formula & method & remark & work of adhesion [J m⁻²] \\
\hline
bilayer of NbO$_2$Cl & ML-r2SCAN+rVV10 & this method failed a lab check & 0.257 \\
bilayer of NaW$_2$O$_2$Br$_6$ & ML-r2SCAN+rVV10 & this method failed a lab check & 0.242 \\
bilayer LaBr3 & ML-r2SCAN+rVV10 & this method failed a lab check & 0.286 \\
bilayer of TaMnTe$_3$ & ML-r2SCAN+rVV10 & this method failed a lab check & 0.327 \\
bilayer of PtMnTe & ML-r2SCAN+rVV10 & this method failed a lab check & 0.461 \\
bilayer of Bi$_2$TeSe$_2$ & ML-r2SCAN+rVV10 & this method failed a lab check & 0.291 \\
bilayer MnPS4 & ML-r2SCAN+rVV10 & this method failed a lab check & 0.256 \\
bilayer of PbOsSe$_4$ & ML-r2SCAN+rVV10 & this method failed a lab check & 0.404 \\
bilayer of Bi$_2$Te$_3$ & ML-r2SCAN+rVV10 & this method failed a lab check & 0.301 \\
bilayer of CuS & ML-r2SCAN+rVV10 & this method failed a lab check & 0.382 \\
bilayer Zr2SiAsTe2 & ML-r2SCAN+rVV10 & this method failed a lab check & 0.412 \\
bilayer of NaCrI$_4$O$_{12}$ & ML-r2SCAN+rVV10 & this method failed a lab check & 0.754 \\